Properties predicted by machine learning for possibly hypothetical materials (not simulated directly)

ML-DFT (r2SCAN) run on F5LiOTe [C2/m] finished: estimated band gap = 4.00 eV
ML-DFT (r2SCAN) run on magnesium palladium phosphide Mg2Pd5P2 [P4/mmm] finished: estimated band gap = 0.00 eV
ML-DFT (r2SCAN) run on YIrPdCu intermetallic [Pmmm] finished: estimated band gap = 0.00 eV
ML-DFT (r2SCAN) run on Ir2RhPt9 intermetallic [P4/mmm] finished: estimated band gap = 0.00 eV